A fitted model's guesses for known or invented materials (not calculations).

| Formula | Functional | Remark | Result |
|---|---|---|---|
| β-(Al0.75In0.25)2O3/β-(Al0.75Ga0.25)2O3 interface grown on β-Al0.5In0.25Ga1.25O3(−201) | an ML model of a dielectric-dependent hybrid+SOC | this method failed a lab check | Ev(β-Al1.5In0.5O3) - Ev(β-Al1.5Ga0.5O3) 0.28 eV |
| PbHf0.25Sn0.75O3/CaZr0.5Ge0.5O3 interface grown on BaHf0.75Sn0.25O3(001) | an ML model of a dielectric-dependent hybrid+SOC | this method failed a lab check | Ev(PbHf0.25Sn0.75O3) - Ev(CaZr0.5Ge0.5O3) 0.77 eV |
| SrHf0.25Sn0.75O3/KNb0.5Sb0.5O3 on LaGa0.25Sc0.75O3(001) | an ML model of a dielectric-dependent hybrid+SOC | this method failed a lab check | Ev(SrHf0.25Sn0.75O3) - Ev(KNb0.5Sb0.5O3) -0.27 eV |
| β-Al0.75Ga1.25O3/β-Al1.5Ga0.5O3 on β-Al0.25Ga1.75O3(010) | an ML model of a dielectric-dependent hybrid+SOC | this method failed a lab check | Ev(β-Al0.75Ga1.25O3) - Ev(β-Al1.5Ga0.5O3) 0.15 eV |
| SrHf0.75Ge0.25O3/KNbO3 interface grown on SrTiO3(001) | an ML model of a dielectric-dependent hybrid+SOC | this method failed a lab check | Ev(SrHf0.75Ge0.25O3) - Ev(KNbO3) -0.25 eV |
| NaNbO3/LaSc0.25Lu0.75O3 on K0.5Na0.5TaO3(001) | an ML model of a dielectric-dependent hybrid+SOC | this method failed a lab check | Ev(NaNbO3) - Ev(LaSc0.25Lu0.75O3) -0.47 eV |
| SrSn0.75Ti0.25O3/SrSnO3 interface grown on SrSn0.75Ti0.25O3(001) | an ML model of a dielectric-dependent hybrid+SOC | this method failed a lab check | Ev(SrSn0.75Ti0.25O3) - Ev(SrSnO3) 0.26 eV |
| KSbO3/SrTiO3 interface grown on KTa0.25Nb0.75O3(001) | an ML model of a dielectric-dependent hybrid+SOC | this method failed a lab check | Ev(KSbO3) - Ev(SrTiO3) -0.68 eV |
| β-AlIn0.25Ga0.75O3/β-(In0.125Ga0.875)2O3 interface grown on β-AlIn0.25Ga0.75O3(−201) | an ML model of a dielectric-dependent hybrid+SOC | this method failed a lab check | Ev(β-AlIn0.25Ga0.75O3) - Ev(β-In0.25Ga1.75O3) -0.21 eV |
| β-(Al0.125Ga0.875)2O3/β-(In0.25Ga0.75)2O3 interface grown on β-Al0.25In0.25Ga1.5O3(010) | an ML model of a dielectric-dependent hybrid+SOC | this method failed a lab check | Ev(β-Al0.25Ga1.75O3) - Ev(β-In0.5Ga1.5O3) 0.01 eV |
| LaSc0.75Lu0.25O3/NaNbO3 interface grown on K0.5Ag0.5TaO3(001) | an ML model of a dielectric-dependent hybrid+SOC | this method failed a lab check | Ev(LaSc0.75Lu0.25O3) - Ev(NaNbO3) 0.20 eV |
| CaZrO3/K0.5Na0.5NbO3 interface grown on SrSn0.75Ti0.25O3(001) | an ML model of a dielectric-dependent hybrid+SOC | this method failed a lab check | Ev(CaZrO3) - Ev(K0.5Na0.5NbO3) -0.57 eV |
| Ba0.5Sr0.5TiO3/BaSnO3 interface grown on PbHf0.25Ti0.75O3(001) | an ML model of a dielectric-dependent hybrid+SOC | this method failed a lab check | Ev(Ba0.5Sr0.5TiO3) - Ev(BaSnO3) 0.94 eV |
| β-Al0.25In0.25Ga1.5O3/β-(Al0.75In0.25)2O3 interface grown on β-Ga2O3(001) | an ML model of a dielectric-dependent hybrid+SOC | this method failed a lab check | Ev(β-Al0.25In0.25Ga1.5O3) - Ev(β-Al1.5In0.5O3) 0.29 eV |
| AgNbO3/Sr0.5Pb0.5SnO3 interface grown on K0.5Ag0.5Ta0.75Sb0.25O3(001) | an ML model of a dielectric-dependent hybrid+SOC | this method failed a lab check | Ev(AgNbO3) - Ev(Sr0.5Pb0.5SnO3) 0.18 eV |
| SrSn0.75Ge0.25O3/KTaO3 on KTaO3(001) | an ML model of a dielectric-dependent hybrid+SOC | this method failed a lab check | Ev(SrSn0.75Ge0.25O3) - Ev(KTaO3) -0.20 eV |
| Sr0.5Pb0.5ZrO3/BiAl0.5Y0.5O3 interface grown on LaScO3(001) | an ML model of a dielectric-dependent hybrid+SOC | this method failed a lab check | Ev(Sr0.5Pb0.5ZrO3) - Ev(BiAl0.5Y0.5O3) 0.36 eV |
| BiGaO3/KTaO3 on YInO3(001) | an ML model of a dielectric-dependent hybrid+SOC | this method failed a lab check | Ev(BiGaO3) - Ev(KTaO3) 0.77 eV |
| AgTaO3/LaAl0.25Sc0.75O3 on SrTiO3(001) | an ML model of a dielectric-dependent hybrid+SOC | this method failed a lab check | Ev(AgTaO3) - Ev(LaAl0.25Sc0.75O3) 0.66 eV |
| Ca0.5Pb0.5Zr0.5Ge0.5O3/CaSnO3 on LaGaO3(001) | an ML model of a dielectric-dependent hybrid+SOC | this method failed a lab check | Ev(Ca0.5Pb0.5Zr0.5Ge0.5O3) - Ev(CaSnO3) 1.86 eV |
| β-Al0.75In0.25GaO3/β-Al0.5In0.25Ga1.25O3 interface grown on β-Al1.25Ga0.75O3(001) | an ML model of a dielectric-dependent hybrid+SOC | this method failed a lab check | Ev(β-Al0.75In0.25GaO3) - Ev(β-Al0.5In0.25Ga1.25O3) -0.09 eV |
| La0.5Y0.5Al0.25Sc0.75O3/AgTa0.5Sb0.5O3 on SrTiO3(001) | an ML model of a dielectric-dependent hybrid+SOC | this method failed a lab check | Ev(La0.5Y0.5Al0.25Sc0.75O3) - Ev(AgTa0.5Sb0.5O3) -0.38 eV |
| β-(Al0.75Ga0.25)2O3/β-Al0.75In0.25GaO3 interface grown on β-Ga2O3(−201) | an ML model of a dielectric-dependent hybrid+SOC | this method failed a lab check | Ev(β-Al1.5Ga0.5O3) - Ev(β-Al0.75In0.25GaO3) -0.42 eV |
| β-(Al0.75In0.25)2O3/β-(Al0.625Ga0.375)2O3 interface grown on β-Al1.25In0.25Ga0.5O3(001) | an ML model of a dielectric-dependent hybrid+SOC | this method failed a lab check | Ev(β-Al1.5In0.5O3) - Ev(β-Al1.25Ga0.75O3) 0.01 eV |